Estimates for ideal, clean interfaces

Nb3B2(110)/ScNi2(100) junction by estimated r2SCAN+rVV10 → work of separation 4.24 J/m²
Pm-3m SrTl(100) on P63mc MoN(10-10) by estimated r2SCAN+rVV10 → work of separation 2.04 J/m²